orthorhombic Ti4Mn6Co18B15C5 in Cmmm / ML-DFT (r2SCAN) / predicted energy band gap 0.00 eV
melt-quenched amorphous 48TiO2-42SrO-10TeO2 (mol%) / ML-DFT (r2SCAN) (remark: a learned potential made the glass) / formation energy per atom -2.99 eV atom⁻¹
triclinic Cr2HfO8 in P-1 / ML-hybrid DFT (HSE06) / optical dielectric constant 3.80
interface between NiSi2 and 6H-SiC(0001) / ML-r²SCAN with HSE06 band edges (remark: this method failed a lab check) / electron barrier height 0.82 eV
monoclinic Ca3W2O9 in C2 / ML-r²SCANh / formation enthalpy -2.85 eV atom⁻¹
cubic LiTaCoIn in F-43m / ML-r²SCAN and r²SCAN+rVV10 / static dielectric constant κ 37.3
In0.3125Ga0.6875As/In0.375Al0.625As0.5Sb0.5 on Ge(110) / ML-HSE06 + SOC (remark: this method failed a lab check) / hole barrier from In0.3125Ga0.6875As into In0.375Al0.625As0.5Sb0.5 -0.41 eV
tetragonal Hg6Ge2PdS6 in P4/mbm / ML-r²SCAN and r²SCAN+rVV10 / static dielectric constant κ 18.1
cubic KZnF3(110)/rhombohedral TlSbTe2(0001) heterojunction, coincidence cell 2 / ML-r²SCAN+rVV10 with HSE06 band edges / hole barrier from KZnF3 into TlSbTe2 -5.14 eV
rhombohedral YBiO3 in R3c, point defect Pt_O, under the most favorable growth conditions for the defect / ML-r²SCAN with HSE06 band edges (remark: further charges may be stable) / formation energy ΔEf with the Fermi level at the center of the bandgap 3.89 eV
monoclinic Sr8NiCu2 in C2/m, (403) surface plane / ML-RPBE / adsorption energy of atomic hydrogen at the GGA-RPBE level -0.57 eV
orthorhombic CaPtAs in Pnma, (210) surface plane / ML-DFT (r2SCAN) / specific surface energy 0.80 J m⁻²
monoclinic BeBi2O4 in C2/c / ML-DFT (r2SCAN) / formation enthalpy -1.70 eV atom⁻¹
tetragonal Sc5RhPt4 in P4/mmm / ML-DFT (r2SCAN) / plasma frequency ωp 6.31 eV
orthorhombic RuSb2(010) on top of antiferroelectric PbZrO3(011) / ML-r²SCAN+rVV10 (remark: this method failed a lab check) / work of separation 0.68 J m⁻²
hexagonal Zr5Ge3(10-10) on a trigonal CaSb2O6(10-12) substrate / ML-r²SCAN+rVV10 with HSE06 band edges (remark: this method failed a lab check) / electron barrier height 0.20 eV
two-layer TaNb2S3 slab / ML-r²SCAN+rVV10 (remark: this method failed a lab check) / work of separation 0.482 J m⁻²
tetragonal La13Th7U3N22 in P4/nmm / ML-DFT (r2SCAN) / formation enthalpy -1.62 eV atom⁻¹
monoclinic Al2O3(100)/trigonal SnS2(0001) heterojunction / ML-r²SCAN+rVV10 with HSE06 band edges / hole barrier from Al2O3 into SnS2 -0.54 eV
orthorhombic YCuGe2 in Cmcm / ML-DFT (r2SCAN) / plasma frequency ωp 3.93 eV
Sc6Si2C in R-3m / ML-DFT (r2SCAN) / formation enthalpy -0.62 eV atom⁻¹
triclinic Sc2MoN5 in P-1 / ML-DFT (r2SCAN) / predicted energy band gap 0.24 eV
Fm-3m ErSb(100) on P63/mmc BaNiO3(11-20) / ML-r²SCAN+rVV10 with HSE06 band edges (remark: this method failed a lab check; 4f levels left out) / electron barrier height 0.42 eV
cubic Ga4N3P in P-43m, point defect C_N / ML-r²SCAN+rVV10 with HSE06 band edges (remark: further charges may be stable) / transition level ε(0/1-) measured from the VBM 0.46 eV